Approximate values: calculated results with some random noise added.

Going by approximate r²SCAN+rVV10, the W_sep for Hf2Ge(112) deposited on Ta2O5(100) (remark: this method failed a lab check: work of separation) should be about 2.6 J m⁻².
Method: approximate r²SCAN (VASP, unrelaxed, cutoff ev: 500, datasets: semicore); property: ΔSBH for electrons; structure: Ga for Si in plane 1 (site 5, with 2 Ti and 3 Si as neighbours) at a contact of amorphous Ti0.50Si0.50 on Si, wide sample 9; value: about 0.0 eV.
In approximate r2SCAN meta-GGA, the complex binding energy (Ge_Al (q = -1) + Ge_Al (q = -1) -> (Ge_Al–Ge_Al) (q = -2), energy released on pairing) associated with Ge on Al's site next to Ge on Al's site in wurtzite AlN (P63mc) (remark: the host may rearrange around Ge_Al–Ge_Al(-2)) is 0.2 eV.
If approximate r²SCAN (Ansatz, on VASP's structure) is used for the B-doped a-Ti0.50Si0.50/Si contact (sample 17, dopant on Si site 10 in the film, coordination 6 Ti + 1 Si), the resulting segregation energy with respect to a bulk site is -0.7 eV.
